Estimates, from a fitted model

# ML-estimated fundamental gap [eV]; ML-estimated point of fusion [K]; ML-estimated enthalpy of formation [eV/atom]
CuGa0.75Cr0.25O2: 2.68, 1701, -1.63
AlSiAgSe4: 2.90, 1110, -0.68
Pr0.85Nd0.15VO3: 1.25, 2337, -3.24
CsScMoSe4: 0.93, 1296, -1.25
Ba2V0.6Nb0.4N3 (space group C2/c): 1.78, 1704, -1.22
Si0.6Ge0.4Se2: 2.32, 1001, -0.49
Eu6Ge3W2S19: 1.77, 1348, -1.36
Rb2Au2Se3: 1.65, 795, -0.68
Eu0.1Sm1.9MnNiO6: 1.57, 1870, -2.82
IN: 2.05, 346, 0.57
Al0.99Ga0.01As0.56Sb0.44: 1.67, 1463, -0.43
EuAlTePSe7: 1.56, 914, -0.76
B2Cr(SnO2)6: 2.11, 1153, -1.91
ZnS0.14Se0.86: 2.68, 1712, -0.89
Sr2CdCu2(SO)2 (space group I4/mmm): 2.32, 1508, -1.66
Ni0.04Mg0.96O: 6.02, 2843, -3.03
CsSn0.97Ge0.03Br3: 1.80, 738, -1.36
Cs2Zn(SnSe3)2: 2.03, 978, -0.87
BeSe0.6S0.4: 3.93, 2138, -1.06
Ag0.2K0.8F: 5.24, 901, -2.55
Rb2AgSb: 1.38, 852, -0.41
Rh0.67S1.5O0.5: 1.31, 1115, -0.61
Rb0.08K0.92NbTeO6: 3.27, 1444, -2.07
Cd2GeSe4: 1.83, 1126, -0.56
GaTe0.61Se0.39: 1.60, 1097, -0.65
P4Ag2S11: 2.40, 721, -0.25
Cs2Zn(GeSe3)2: 2.21, 953, -0.85
Cs0.04Rb0.96CdBr3: 3.98, 736, -1.51
Si3N3.8O0.2: 5.47, 2276, -1.32
AgZn2GaTe4: 1.46, 1173, -0.44
Ta2CuRhS10: 1.10, 1161, -0.69
Ag2In2SeTe3: 0.98, 1045, -0.34